Surrogate-model predictions

| Compound | Space group | Functional | εs |
|---|---|---|---|
| GaPO4 | I-4 | ML-DFT (r2SCAN) | 4.5 |
| Ca₂Cu₂S₃ | P6₃/mmc | ML-DFT (r2SCAN) | 12 |
| MnZnTe₂ | Cm | ML-r²SCAN and r²SCAN+rVV10 | 9 |
| NaYbF₄ | P1 | ML-r²SCAN and HSE06 | 9 |
| Ra2ZrF8 | C2/m | ML-DFT (r2SCAN) | 9 |
| Mg₅Cr₂Sb₃F₃₀ | Cm | ML-DFT (r2SCAN) | 5.5 |
| Ag2Th4O11 | P-1 | ML-DFT (r2SCAN) | 21 |
| Sr3O2(SO4) | Cmc21 | ML-DFT (r2SCAN) | 9 |
| TiP₄O₁₂ | Pbcn | ML-DFT (r2SCAN) | 8 |
| langasite-type Sr₃Al₃TaSi₂O₁₄ | - | ML-hybrid DFT (HSE06) | 11 |
| CaAgZnF6 | P42nm | ML-DFT (r2SCAN) | 8 |
| LiAgBr₂ | P4̄m2 | ML-r²SCAN and r²SCAN+rVV10 | 5.6 |
| Sr₂GaCuO₆ | P1 | ML-r²SCAN+U and HSE06 | 15 |
| Na3Sm2Ge2BrF12 | P1 | ML-DFT (r2SCAN) | 11 |
| niobium pentoxide | Cmmm | ML-HSEsol | 31 |
| cubic gadolinium pyrogermanate | - | ML-DFT (r2SCAN) | 18 |
| LaAg(SeO₄)₂ | P3̄m1 | ML-r²SCAN+U | 10 |
| SrPd3O6 | Cmme | ML-r²SCAN and HSE06 | 14 |
| NiZrO3 | C2/m | ML-r²SCAN+U, with HSE06's ε∞ | 16 |
| TaSbO₄ | Cmc2₁ | ML-DFT (r2SCAN) | 48 |
| Bi₃Mn₂SbSeS₇ | Cm | ML-r²SCAN+rVV10, with PBEsol+U's ε∞ | 54 |
| Zn₂Sn₃O₈ | Pmn2₁ | ML-r²SCANh | 10 |
| CaNiTi₂O₆ | P4₃ | ML-r²SCAN+U and HSE06 | 30 |
| Ba₂SnTe₃ | C2/m | ML-r²SCAN and r²SCAN+rVV10 | 36 |